# Machine-learning estimates for possibly hypothetical materials (not simulated directly)

ML-HSE06 with spin–orbit coupling predicts that the InGaSb (In fraction 0.125)–In₀.₄₃₇₅Al₀.₅Ga₀.₀₆₂₅As₀.₁₈₇₅Sb₀.₈₁₂₅ heterointerface, strained to GaSb (001) (remark: this method failed a lab check) has a ΔEv (In₀.₁₂₅Ga₀.₈₇₅Sb relative to In₀.₄₃₇₅Al₀.₅Ga₀.₀₆₂₅As₀.₁₈₇₅Sb₀.₈₁₂₅) of 0.27 eV. ML-HSE06 with spin–orbit coupling predicts that the ZnMgS (Zn fraction 0.1875)–ZnSeTe (Te fraction 0.3125) heterointerface, strained to ZnSe (001) (remark: this method failed a lab check) has a ΔEv (Zn₀.₁₈₇₅Mg₀.₈₁₂₅S relative to ZnSe₀.₆₈₇₅Te₀.₃₁₂₅) of -1.99 eV. ML-HSE06 with spin–orbit coupling gives the ZnSTe (Te fraction 0.0625)–SiGe (Ge fraction 0.5625) heterointerface, strained to Ge (001) (remark: this method failed a lab check) a ΔEv (ZnS₀.₉₃₇₅Te₀.₀₆₂₅ relative to Si₀.₄₃₇₅Ge₀.₅₆₂₅) of -1.26 eV. ML-HSE06 with spin–orbit coupling gives InAs0.75P0.25/In0.625Al0.375As0.5625Sb0.4375 on GaAs(001) (remark: this method failed a lab check) a ΔEv (InAs₀.₇₅P₀.₂₅ relative to In₀.₆₂₅Al₀.₃₇₅As₀.₅₆₂₅Sb₀.₄₃₇₅) of -0.44 eV. ML-HSE06 with spin–orbit coupling predicts that the Si₀.₇₁₈₇₅Ge₀.₂₁₈₇₅Sn₀.₀₆₂₅–ZnS₀.₆₈₇₅Se₀.₀₆₂₅Te₀.₂₅ heterointerface, strained to Si (001) (remark: this method failed a lab check) has a ΔEv (Si₀.₇₁₈₇₅Ge₀.₂₁₈₇₅Sn₀.₀₆₂₅ relative to ZnS₀.₆₈₇₅Se₀.₀₆₂₅Te₀.₂₅) of 0.78 eV. ML-HSE06 with spin–orbit coupling predicts that the ZnMgSe (Zn fraction 0.25)–ZnSeTe (Te fraction 0.3125) heterointerface, strained to InP (001) (remark: this method failed a lab check) has a ΔEv (Zn₀.₂₅Mg₀.₇₅Se relative to ZnSe₀.₆₈₇₅Te₀.₃₁₂₅) of -1.13 eV. ML-HSE06 with spin–orbit coupling gives the InAlAs (In fraction 0.3125)–InAlAs (In fraction 0.75) heterointerface, strained to GaAs (110) (remark: this method failed a lab check) a ΔEv (In₀.₃₁₂₅Al₀.₆₈₇₅As relative to In₀.₇₅Al₀.₂₅As) of -0.38 eV. ML-HSE06 with spin–orbit coupling predicts that the Al₀.₆₈₇₅Ga₀.₃₁₂₅As₀.₅Sb₀.₅–In₀.₁₂₅Al₀.₇₅Ga₀.₁₂₅As₀.₈₇₅P₀.₁₂₅ heterointerface, strained to Ge (110) (remark: this method failed a lab check) has a ΔEv (Al₀.₆₈₇₅Ga₀.₃₁₂₅As₀.₅Sb₀.₅ relative to In₀.₁₂₅Al₀.₇₅Ga₀.₁₂₅As₀.₈₇₅P₀.₁₂₅) of 0.82 eV. ML-HSE06 with spin–orbit coupling predicts that Hg0.6875Mg0.3125Se/GaAs0.3125Sb0.6875 on InAs(110) (remark: this method failed a lab check) has a ΔEv (Hg₀.₆₈₇₅Mg₀.₃₁₂₅Se relative to GaAs₀.₃₁₂₅Sb₀.₆₈₇₅) of -1.03 eV. ML-HSE06 with spin–orbit coupling predicts that the Si₀.₈₁₂₅Ge₀.₀₆₂₅Sn₀.₁₂₅–Si₀.₆₂₅Ge₀.₂₅Sn₀.₁₂₅ heterointerface, strained to Si (001) (remark: this method failed a lab check) has a ΔEv (Si₀.₈₁₂₅Ge₀.₀₆₂₅Sn₀.₁₂₅ relative to Si₀.₆₂₅Ge₀.₂₅Sn₀.₁₂₅) of -0.14 eV. ML-HSE06 with spin–orbit coupling gives the InGaAs (In fraction 0.375)–InGaP (In fraction 0.4375) heterointerface, strained to InP (001) (remark: this method failed a lab check) a ΔEv (In₀.₃₇₅Ga₀.₆₂₅As relative to In₀.₄₃₇₅Ga₀.₅₆₂₅P) of 0.26 eV. ML-HSE06 with spin–orbit coupling predicts that the GaSb–In₀.₉₃₇₅Al₀.₀₆₂₅As₀.₆₈₇₅Sb₀.₃₁₂₅ heterointerface, strained to Al₀.₅Ga₀.₅Sb (001) (remark: this method failed a lab check) has a ΔEv (GaSb relative to In₀.₉₃₇₅Al₀.₀₆₂₅As₀.₆₈₇₅Sb₀.₃₁₂₅) of 0.30 eV.